Machine-learning estimates, not calculations

{"formula": "P6₃/mmc Be(0001)/P3₁21 BaZnO₂(011̄2)", "xc": "ML-estimated r2SCAN+rVV10", "remark": "this method failed a lab check: work of separation", "work of separation [J/m²]": 1.81}
{"formula": "Pm3̄m HoTl(100)/Pm3̄m HoMg(110)", "xc": "ML-estimated r2SCAN+rVV10", "work of separation [J/m²]": 2.16}
{"formula": "Im3̄m W(110)/Fm3̄m KBr(100)", "xc": "ML-estimated r2SCAN+rVV10", "remark": "this method failed a lab check: work of separation", "work of separation [J/m²]": 0.36}
{"formula": "F4̄3m AlSb(111)A/I4/mcm TlInTe₂(100)", "xc": "ML-estimated r2SCAN+rVV10", "work of separation [J/m²]": 0.5}
{"formula": "R-3m CdCN2(01-12) on Cmc21 Ge2ON2(110)", "xc": "ML-estimated r2SCAN+rVV10", "work of separation [J/m²]": 1.34}
{"formula": "P6₃/mmc PdTe(101̄0)/F4̄3m SiC(100)", "xc": "ML-estimated r2SCAN+rVV10", "remark": "this method failed a lab check: work of separation", "work of separation [J/m²]": 2.96}
{"formula": "P-31m Ta2N(10-10) on P-3m1 Cs2PtC2(11-20)", "xc": "ML-estimated r2SCAN+rVV10", "remark": "this method failed a lab check: work of separation", "work of separation [J/m²]": 1.59}
{"formula": "I4/m Ga₂Te₅(100)/Pnma PbBr₂(001)", "xc": "ML-estimated r2SCAN+rVV10", "work of separation [J/m²]": 0.23}
{"formula": "Pm3̄m YB₆(111)/Im3̄m Na(111)", "xc": "ML-estimated r2SCAN+rVV10", "work of separation [J/m²]": 0.92}
{"formula": "P4132 Ta3Al2C(110) on F-43m LiZnN(100)", "xc": "ML-estimated r2SCAN+rVV10", "remark": "this method failed a lab check: work of separation", "work of separation [J/m²]": 2.79}
{"formula": "Fddd TiSi2(111) on Fm-3m CaO(100)", "xc": "ML-estimated r2SCAN+rVV10", "remark": "this method failed a lab check: work of separation", "work of separation [J/m²]": 0.77}
{"formula": "Pm3̄m LaCd(100)/Fm3̄m TiC(100)", "xc": "ML-estimated r2SCAN+rVV10", "work of separation [J/m²]": 2.25}
{"formula": "I4₁/a SrWO₄(101)/R3̄c AlF₃(011̄2)", "xc": "ML-estimated r2SCAN+rVV10", "work of separation [J/m²]": 0.37}
{"formula": "P2₁3 CoSi(110)/P2₁/m PbTi₃O₇(100)", "xc": "ML-estimated r2SCAN+rVV10", "remark": "this method failed a lab check: work of separation", "work of separation [J/m²]": 0.96}
{"formula": "P6₃/mmc TiSe(101̄0)/P4/mmm BaNb₇O₉(001)", "xc": "ML-estimated r2SCAN+rVV10", "work of separation [J/m²]": 0.61}
{"formula": "P4/mmm TiAl(101)/P4/mbm Nb₃Si₂(100)", "xc": "ML-estimated r2SCAN+rVV10", "work of separation [J/m²]": 3.57}
{"formula": "Pnma ZrPtGe(101)/P6̄2m TaN(101̄0)", "xc": "ML-estimated r2SCAN+rVV10", "work of separation [J/m²]": 3.42}
{"formula": "P63/mmc Hf(10-10) on P63/mmc BN(0001)", "xc": "ML-estimated r2SCAN+rVV10", "remark": "this method failed a lab check: work of separation", "work of separation [J/m²]": 0.56}
{"formula": "film of Tl(0001) on ZrO₂(101) (tetragonal zirconia type)", "xc": "ML-estimated r2SCAN+rVV10", "remark": "this method failed a lab check: a work of adhesion's change between two substrates", "work of separation [J/m²]": 0.49}
{"formula": "P6₃/mmc Zn(0001)/Fd3̄m Si(100)", "xc": "ML-estimated r2SCAN+rVV10", "remark": "this method failed a lab check: work of separation", "work of separation [J/m²]": 1.45}
{"formula": "Fd-3m MgCu2(110) on P-31m Ta2N(10-10)", "xc": "ML-estimated r2SCAN+rVV10", "work of separation [J/m²]": 3.34}
{"formula": "P-3m1 TiTe2(0001) on P63/mmc PtSb(10-10)", "xc": "ML-estimated r2SCAN+rVV10", "work of separation [J/m²]": 0.39}
{"formula": "R-3c Ti2O3(01-12) on Fm-3m Au(100)", "xc": "ML-estimated r2SCAN+rVV10", "work of separation [J/m²]": 1.73}
{"formula": "Pm3̄m VIr₃(100)/Pm3̄m SrHg(100)", "xc": "ML-estimated r2SCAN+rVV10", "work of separation [J/m²]": 3.32}
{"formula": "I4/mcm CoSn₂(101)/Im3̄m Nb(111)", "xc": "ML-estimated r2SCAN+rVV10", "work of separation [J/m²]": 3.23}
{"formula": "Pm3̄m NiAl(110)/R3̄m PdCoO₂(011̄5)", "xc": "ML-estimated r2SCAN+rVV10", "work of separation [J/m²]": 2.84}
{"formula": "Fm-3m PbTe(111) on Cmcm BaZnOS(011)", "xc": "ML-estimated r2SCAN+rVV10", "work of separation [J/m²]": 0.51}
{"formula": "Fm-3m CaSe(100) on P-3m1 MgAl2C2(0001)", "xc": "ML-estimated r2SCAN+rVV10", "work of separation [J/m²]": 0.6}
{"formula": "Pm-3m VTc(110) on Im-3m Cs(100)", "xc": "ML-estimated r2SCAN+rVV10", "work of separation [J/m²]": 1.1}
{"formula": "P6₃/mmc Tc(0001)/Fm3̄m KH(110)", "xc": "ML-estimated r2SCAN+rVV10", "remark": "this method failed a lab check: work of separation", "work of separation [J/m²]": 1.24}
{"formula": "I4̄3d Sc₄C₃(100)/P3̄m1 CaMg₂As₂(0001)", "xc": "ML-estimated r2SCAN+rVV10", "work of separation [J/m²]": 1.29}
{"formula": "Pmn2₁ WTe₂(001)/Pna2₁ MgGeN₂(100)", "xc": "ML-estimated r2SCAN+rVV10", "remark": "this method failed a lab check: work of separation", "work of separation [J/m²]": 0.48}